# A fitted model's guesses for known or invented materials (not first-principles results)

an ML model of a learned potential gives amorphous Ru74Si26 oxide a mass per unit volume of 3.96 g/cm^3.
ML-DFT-HSE06 gives the (10-1) ordered Mg0.25Zn0.75Mo0.75W0.25O4 surface (space group P1) (from the bulk band edges) an ionization potential of 9.03 eV.
ML-DFT-r2SCAN gives Y2Mn3RuSi4 (space group P-4m2) a shear modulus of 82 GPa.
ML-r²SCAN with HSE06 band edges predicts that Zr on Sc's site in BaCuScS3 (space group Cmcm) (in the growth that favours it most) (remark: further charges may be stable) has a defect formation energy E^f for a mid-gap Fermi level of -0.22 eV.
ML-r²SCAN+rVV10 with HSE06 band edges gives CuAu(101) on ZrO2(100) (polar orthorhombic hafnia structure) an electron Schottky barrier of 1.53 eV.
ML-DFT-HSE06 predicts that a Sr interstitial (Sr_i) in Sr4Hf3O10 (space group I4/mmm) (remark: further charges may be stable) has a (+1/0) donor level above the valence band of 5.19 eV.
ML-DFT-r2SCAN predicts that FeAl6(PO4)4(OH)8·4H2O (space group P-1) has a bulk modulus B0 of 86 GPa.
ML-DFT-HSE06 predicts that Cs2HgSnTe4 (space group C2/c) has a predicted band gap of 1.21 eV.